Neural-network predictions for materials that may not exist.

[ML-r2SCAN+rVV10] ML ZrNCl in contact with In(101): unrelaxed work of separation = 0.32 J/m²
[ML-r2SCAN] ordered Rb0.5Na0.5Au [Pnma, no. 62]: shear modulus = 11.1 GPa
[ML-r2SCAN+rVV10] CuNaSe3 [C2/c, no. 15]: bulk modulus = 27.8 GPa
[ML-r2SCAN] Nb3Zn2 [I4/mmm], (001) surface: adsorption energy of S by r2SCAN = -2.34 eV
[ML-r2SCAN+rVV10] MoAg3Te4 [P-43m, no. 215], (110) surface: work function = 4.78 eV
[ML-HSE06] SnSrSb2 [I-42d, no. 122], (001) surface, from the bulk band edges: ionization potential = 4.26 eV
[ML-r2SCAN+rVV10 with HSE06 band edges] interface between Zn(0001) and α-cristobalite-structured SiO2(111): electron barrier = 4.68 eV
[ML-r2SCAN] HfMn2InCuAu [C2/m]: plasma frequency = 2.58 eV
[ML-r2SCAN+rVV10 with HSE06 band edges] Fm-3m SrS(100) on P6322 SrTa4O11(11-20): valence offset (film less substrate) = 1.88 eV
[ML-r2SCAN] Sn5GaSr [R-3m, no. 166]: shear modulus = 16.4 GPa
[ML-r2SCAN] Au2Cu2Ti [I4/mmm, no. 139]: plasma frequency = 4.29 eV
[ML-r2SCAN+rVV10] glassy Ti0.52Zr0.48O1.333N0.444 (remark: a learned potential made the glass): formation energy = -2.99 eV/atom
[ML-r2SCAN] La2O7C2 [P42/m, no. 84], (120) surface: ionization potential = 6.37 eV
[ML-r2SCAN] Re in Pd at 750 K: free energy of segregation to grain boundaries = -0.16 eV
[ML-r2SCAN] CuIrYGe2 [I-4m2, no. 119]: energy of formation = -0.63 eV per atom
[an ML model of the study of a defect (r2SCAN, against HSE06's band edges, with one trapped carrier's self-interaction removed)] SnGa2Te [I-42d, no. 122], Fe atom occupying a Ga lattice site (FeGa) (remark: further charges may be stable): defect's formation energy in mid-gap, under the growth that favours it = 1.79 eV
[ML-r2SCAN] PtNiS2 [Pmmm, no. 47], (110) surface: surface energy = 0.82 J/m²
[ML-r2SCAN+rVV10 with HSE06 band edges] orthorhombic AlGaN2(010) [wurtzite (10-10)] with a tetragonal Hf3Si2(100) overlayer (remark: this method failed a lab check): electron barrier = 1.61 eV
[ML-r2SCAN+U and HSE06] CaMnB2O6 [R-3c, no. 167]: static permittivity = 10.1
[ML-r2SCAN] FeCo9Ni7Pt2 [Pm]: predicted band gap = 0.00 eV
[ML-r2SCAN+rVV10 with HSE06 band edges] monolayer MoSe2 on Ti(0001) (remark: this method failed a lab check): electron barrier = 0.78 eV
[ML-r2SCAN and r2SCAN+rVV10] filled skutterudite Fe4NpP12: static permittivity = 35.1
[ML-HSE06] NaAuS4O14 [P21/c]: predicted band gap = 3.56 eV
[ML-r2SCAN] crystalline CrMo/amorphous HfO2 stack, with 4.5 interfacial O atoms per nm² (remark: a learned potential made the glass): unrelaxed work of separation = 2.62 J/m²